Estimates for ideal, clean interfaces

Calculations on the MnP-type NiSi (111)–Cr (110) interface with ML-r²SCAN+rVV10 (remark: this method has passed no lab check, and failed one on pairs that react) yield a work of interfacial separation per unit area of 4.18 J m-2. Calculations on tetragonal ZnGeAs2 (110) on a cubic CaS (100) substrate with ML-r²SCAN+rVV10 yield an interface separation energy of 0.48 J m-2. With ML-r²SCAN+rVV10, we obtain for cubic TiRu (110) on an orthorhombic Cu3Sn (001) substrate an interface separation energy of 3.16 J m-2. Calculations on rhombohedral GaF3 (0001) on an orthorhombic BaCu2Se2 (001) substrate with ML-r²SCAN+rVV10 yield an interface separation energy of 1.32 J m-2. With ML-r²SCAN+rVV10, we obtain for Pm-3m TiRu(100) on P213 PdGa(100) an interface separation energy of 3.39 J m-2. Calculations on tetragonal Co2B (110) on a tetragonal FePt (101) substrate with ML-r²SCAN+rVV10 yield an interface separation energy of 3.71 J m-2. With ML-r²SCAN+rVV10, we obtain for monoclinic Hf2Te (100) on a trigonal Cs2PtC2 (11-20) substrate (remark: this method failed a lab check: work of separation) an interface separation energy of 1.38 J m-2. Calculations on monoclinic SrSiO3 (11-1) on a tetragonal ZrO2 (100) substrate with ML-r²SCAN+rVV10 yield an interface separation energy of 0.83 J m-2. With ML-r²SCAN+rVV10, we obtain for AgMg(110) on SrO(001) (rock salt structure) (remark: this method failed a lab check: a work of adhesion's change between two substrates) a work of interfacial separation per unit area of 0.7 J m-2. Calculations on tetragonal Ta5Si3 (211) on a Ruddlesden-Popper Ba2ZrS4 (001) substrate with ML-r²SCAN+rVV10 (remark: this method failed a lab check: work of separation) yield an interface separation energy of 1.34 J m-2. With ML-r²SCAN+rVV10, we obtain for cubic CoSi2 (110) on a TiO2 (101) [I41/amd] substrate (remark: this method failed a lab check: work of separation) an interface separation energy of 1.04 J m-2. Calculations on orthorhombic Cr3C2 (001) on a cubic GaAs (110) substrate with ML-r²SCAN+rVV10 (remark: this method failed a lab check: work of separation) yield an interface separation energy of 2.69 J m-2. With ML-r²SCAN+rVV10, we obtain for orthorhombic ZrSi (010) on a fcc Th (100) substrate an interface separation energy of 2.44 J m-2. With ML-r²SCAN+rVV10, we obtain for I-42d CuInS2(110) on P-4m2 InGaP2(112) [zincblende (110)] an interface separation energy of 1.51 J m-2. With ML-r²SCAN+rVV10, we obtain for cubic Ca (110) on a C15 YRh2 (100) substrate an interface separation energy of 2.44 J m-2. With ML-r²SCAN+rVV10, we obtain for orthorhombic Cr3C2 (001) on a monoclinic Gd3BiO3 (100) substrate (remark: this method failed a lab check: work of separation) an interface separation energy of 2.59 J m-2.